The (10-10) surface of SrPtAs in P63/mmc was studied in ML-r2SCAN, where its workfunction equals 3.96 eV.
A (103) slab of B₂Co₂Li in I4/mmm, tetragonal was studied in ML-r2SCAN, where its workfunction equals 4.28 eV.
A (421̄) slab of B₂Fe₅ in C2/c, monoclinic was studied in ML-r²SCAN+rVV10, where its workfunction equals 4.52 eV.
The (100) surface of WPd2Pt3 in P2/m was studied in ML-r2SCAN, where its workfunction equals 5.16 eV.
Within ML-r2SCAN, a (130) slab of AlNi₂Tb₂ in Cmmm, orthorhombic is found to have a workfunction of 3.50 eV.
Within ML-r2SCAN, a (100) slab of LaNi₃Pt₂ in Cmmm, orthorhombic is found to have a workfunction of 4.01 eV.
A (312) slab of Mo₅N₉Ta in Cm, monoclinic was studied in ML-r2SCAN, where its workfunction equals 4.61 eV.
A (001) slab of GeTa₂ in Pnma, orthorhombic was studied in ML-r2SCAN, where its workfunction equals 4.40 eV.
Within ML-r2SCAN, a (201) slab of Hf₅In₆Zr in Cmmm, orthorhombic is found to have a workfunction of 4.18 eV.
Within ML-r2SCAN, a (001) slab of Fe₃Ga₂In₃Ru₂ in Pnma, orthorhombic is found to have a workfunction of 4.31 eV.
Within ML-r2SCAN, a (011̄2) slab of C₄Nb₃V in P3̄m1, trigonal is found to have a workfunction of 3.85 eV.
A (130) slab of CoPt₂ in Immm, orthorhombic was studied in ML-r2SCAN, where its workfunction equals 5.18 eV.
A (100) slab of skutterudite As₃Rh was studied in ML-r2SCAN, where its workfunction equals 5.07 eV.
Within ML-r2SCAN, a (101̄2) slab of AsSbSc₂ in P6₃/mmc, hexagonal is found to have a workfunction of 3.28 eV.
A (202̄1) slab of AlMgY in P6̄2m, hexagonal was studied in ML-PBEsol, where its workfunction equals 3.69 eV.
Within ML-r2SCAN, a (011̄8) slab of B₂₁Co₃Cu₇Hf₂Sr₇ in R3̄m, rhombohedral is found to have a workfunction of 3.17 eV.